Estimated by a model fitted to DFT

Compound & Method & Remark & Result \\
\hline
hexagonal MoSe$_2$(0001) covered by tetragonal MoSi$_2$(101) & ML-estimated r2SCAN+rVV10 & this method failed a lab check: work of separation & work of separation (WoS) 0.46 J/m2 \\
cubic Ta(110) covered by cubic HfN(100) & ML-estimated r2SCAN+rVV10 & - & work of separation (WoS) 3.01 J/m2 \\
rhombohedral NiS(11-20) covered by hexagonal WN(10-10) & ML-estimated r2SCAN+rVV10 & - & work of separation (WoS) 0.96 J/m2 \\
Cr(110) on Hf-ended HfB2(0001) (aluminium diboride structure) & ML-estimated r2SCAN+rVV10 & this method has passed no lab check, and failed one on pairs that react & interfacial cleavage energy 4.96 J/m2 \\
cubic PrHg(110) covered by cubic TmIn$_3$(100) & ML-estimated r2SCAN+rVV10 & - & work of separation (WoS) 1.8 J/m2 \\
cubic VTc(110) covered by tetragonal Pt$_2$Si(112) & ML-estimated r2SCAN+rVV10 & - & work of separation (WoS) 4.12 J/m2 \\
hexagonal Cr$_2$AlC(0001) covered by cubic PaIr$_3$(100) & ML-estimated r2SCAN+rVV10 & - & work of separation (WoS) 5.47 J/m2 \\
R-3c InF3(01-12) on P63/mmc MgMoN2(0001) & ML-estimated r2SCAN+rVV10 & - & work of separation (WoS) 2.81 J/m2 \\
tetragonal TiAl$_3$(101) covered by orthorhombic Ru$_5$Si$_3$(100) & ML-estimated r2SCAN+rVV10 & - & work of separation (WoS) 5.34 J/m2 \\
I4/mcm Mo2B(001) on P-3m1 Ta2C(01-11) & ML-estimated r2SCAN+rVV10 & - & work of separation (WoS) 5.02 J/m2 \\
Fm-3m Cu(100) on F-43m LiZnN(100) & ML-estimated r2SCAN+rVV10 & this method failed a lab check: work of separation & work of separation (WoS) 1.84 J/m2 \\
Co(0001) coating on RhSi(110) (FeSi type) & ML-estimated r2SCAN+rVV10 & this method has passed no lab check, and failed one on pairs that react & interfacial cleavage energy 3.38 J/m2 \\
Im-3m K(111) on R-3 YI3(0001) & ML-estimated r2SCAN+rVV10 & this method failed a lab check: work of separation & work of separation (WoS) 0.3 J/m2 \\
Pmn21 TaIrTe4(001) on P63/m Sr3GaN3(0001) & ML-estimated r2SCAN+rVV10 & this method failed a lab check: work of separation & work of separation (WoS) 0.55 J/m2 \\
cubic LiTl(111) covered by tetragonal Sn(110) & ML-estimated r2SCAN+rVV10 & - & work of separation (WoS) 1.33 J/m2 \\
monoclinic ScTaO$_4$(010) covered by cubic Mg$_2$Sn(110) & ML-estimated r2SCAN+rVV10 & - & work of separation (WoS) 0.72 J/m2 \\
tetragonal MoSi$_2$(110) covered by cubic SrPd$_2$(100) & ML-estimated r2SCAN+rVV10 & - & work of separation (WoS) 2.73 J/m2 \\
W(110) (Im-3m) covered by tetragonal TaO$_2$(110) & ML-estimated r2SCAN+rVV10 & - & work of separation (WoS) 2.87 J/m2 \\
Sb(0001) coating on TiSi$_2$(111) (C49 structure) & ML-estimated r2SCAN+rVV10 & this method has passed no lab check, and failed one on pairs that react & interfacial cleavage energy 0.78 J/m2 \\
P-3m1 La2O3(0001) on I4/mcm AgAuF4(112) & ML-estimated r2SCAN+rVV10 & - & work of separation (WoS) 0.88 J/m2 \\
cubic PbTe(100) covered by cubic BaSnO$_3$(100) & ML-estimated r2SCAN+rVV10 & - & work of separation (WoS) 0.76 J/m2 \\
rhombohedral CuAlO$_2$(01-12) covered by hexagonal NiSb(10-10) & ML-estimated r2SCAN+rVV10 & this method failed a lab check: work of separation & work of separation (WoS) 0.46 J/m2 \\
rhombohedral TlSbTe$_2$(11-20) covered by cubic ScS(100) & ML-estimated r2SCAN+rVV10 & this method failed a lab check: work of separation & work of separation (WoS) 0.57 J/m2 \\
orthorhombic CrB$_4$(101) covered by cubic Fe$_3$Si(100) & ML-estimated r2SCAN+rVV10 & - & work of separation (WoS) 4.86 J/m2 \\